Machine-learning estimates for materials that may not exist (not calculations):

CeSn3O8 (space group P21), (102) surface | ML-DFT-r2SCAN | ionization potential: 7.09 eV
ZrSn3O8 (space group P-421m), (001) surface | ML-DFT-r2SCAN | ionization potential: 7.45 eV
Mg2SiS4 (space group I-42m), (102) surface | ML-r2SCAN+rVV10 | ionization potential: 6.58 eV
MoN$_{2}$ (molybdenum nitride) (space group No. 194), (10$\bar{1}$6) surface | ML-r2SCAN+D4 | ionization potential: 4.66 eV
Ge1 O5 Pt1 Sr1 (space group No. 15), (001) surface | ML-DFT-r2SCAN | ionization potential: 5.17 eV
As1 Hg1 Sb1 Zn1 (space group No. 19), (110) surface | ML-DFT-r2SCAN | ionization potential: 4.74 eV
Sr3O(CO4) (space group I4/mcm), (112) surface | ML-DFT-r2SCAN | ionization potential: 3.27 eV
ZnCd4O5 (space group P-1), (110) surface | ML-r2SCAN+U | ionization potential: 5.40 eV
K$_{2}$ZrAs$_{2}$ (potassium zirconium arsenide) (space group No. 72), (010) surface | ML-DFT-r2SCAN | ionization potential: 2.85 eV
CaNb2O3(PO4)2 (space group C2/c), (101) surface | ML-r2SCAN+rVV10 | ionization potential: 7.62 eV
AlYN$_{2}$ (aluminum yttrium nitride) (space group No. 166), (10$\bar{1}$4) surface | ML-DFT-r2SCAN | ionization potential: 3.36 eV
Cd2 Ge1 P4 Si1 (space group No. 121), (110) surface | ML-r2SCAN+rVV10 | ionization potential: 5.54 eV
ZrTeS5 (space group P3m1), (0001) surface | ML-DFT-r2SCAN | ionization potential: 6.08 eV
Ge2 Mn1 O6 (space group No. 58), (310) surface | ML-DFT-r2SCAN | ionization potential: 7.73 eV
AuVO$_{3}$ (gold vanadium oxide) (space group No. 69), (010) surface | ML-DFT-r2SCAN | ionization potential: 6.11 eV
Cd$_{3}$Ga$_{2}$S$_{6}$ (cadmium gallium sulfide) (space group No. 146), (10$\bar{1}$4) surface | ML-DFT-r2SCAN | ionization potential: 6.31 eV
Sm3TaO7 (space group Cmcm), (010) surface | ML-DFT-r2SCAN (remark: 4f levels left out) | ionization potential: 5.55 eV
Ge1 Mn1 O2 S1 (space group No. 121), (102) surface | ML-r2SCAN+rVV10 | ionization potential: 5.59 eV
MgAl$_{2}$O$_{4}$ (magnesium aluminum oxide) (space group No. 164), (0001) surface | ML-r2SCAN+rVV10 | ionization potential: 6.23 eV
Nb2SeO6 (space group P21212), (001) surface | ML-r2SCAN+rVV10 | ionization potential: 7.30 eV
ScVO$_{4}$ (scandium vanadium oxide) (space group No. 30), (110) surface | ML-DFT-r2SCAN | ionization potential: 7.68 eV
Ba2 C1 O6 Pt1 (space group No. 225), (211) surface | ML-r2SCAN+U | ionization potential: 4.81 eV
NiWO$_{4}$ (nickel tungsten oxide) (space group No. 13), (010) surface | ML-r2SCAN+U+rVV10 | ionization potential: 6.97 eV
F6 Ge1 Na1 Tl1 (space group No. 149), (0001) surface | ML-DFT-r2SCAN | ionization potential: 7.20 eV
NaSi (sodium silicide) (space group No. 15), (100) surface | ML-r2SCAN+rVV10 | ionization potential: 3.14 eV
KBeVS$_{4}$ (potassium beryllium vanadium sulfide) (space group No. 33), (110) surface | ML-DFT-r2SCAN | ionization potential: 5.67 eV
RhYO3 (space group Pnma), (001) surface | ML-r2SCAN+rVV10 | ionization potential: 4.85 eV
Cs1 Lu1 O7 P2 (space group No. 14), (001) surface | ML-DFT-r2SCAN | ionization potential: 6.42 eV
Ca$_{2}$ZnO$_{3}$ (calcium zinc oxide) (space group No. 164), (10$\bar{1}$2) surface | ML-DFT-r2SCAN | ionization potential: 4.40 eV
Th$_{7}$Hf$_{3}$O$_{20}$ (thorium hafnium oxide) (space group No. 2), (001) surface | ML-DFT-r2SCAN | ionization potential: 6.04 eV
LuNi6Ta7O22 (space group C2), (100) surface | ML-DFT-r2SCAN | ionization potential: 4.07 eV
La$_{2}$Se$_{3}$ (lanthanum selenide) (space group No. 70), (100) surface | ML-r2SCAN+rVV10 | ionization potential: 5.30 eV